Estimates, from a fitted model

For each compound: ML-estimated band-gap energy [eV]; ML-estimated hardness [GPa]; ML-estimated dielectric constant ε_∞; ML-estimated Debye θ [K]; ML-estimated formation enthalpy [eV/atom]
La2NbAsO8 (I41/a): 4.4 5.9 4.06 408 -3.0
PdCeO2: 1.3 6.8 6.9 325 -2.6
Na2Hg3Te4: 1.2 0.61 9.3 120 -0.45
Hf2GeN2Cl6: 3.8 2.7 3.59 194 -1.6
CsTmP2O7: 6.9 4.9 2.56 331 -3.0
Ce5P2Se9Cl3: 1.8 2.4 6.3 221 -1.7
ZnSmCuTe3: 0.9 1.9 10.1 193 -0.9
Ga0.78Sb1.22Te0.03: 0.66 3.6 17.7 236 -0.20
Cs2PbF5.9Cl0.1: 3.9 1.0 2.10 127 -2.5
Na2SiAs2: 1.6 2.7 6.9 245 -0.46
Ca2CuWO6: 2.3 7.8 4.56 425 -2.5
ScCu(SbSe3)2: 0.8 1.7 12.0 198 -0.65
PbZr0.6Ti0.4Se3: 0.74 1.4 12.1 178 -1.0
AlCuTeSe: 2.3 2.9 6.8 252 -0.61
Cs1.98Rb0.02LiGdCl6: 6.2 0.9 2.83 192 -2.5
Ba0.36Co0.64O2: 1.0 5.4 5.3 342 -1.5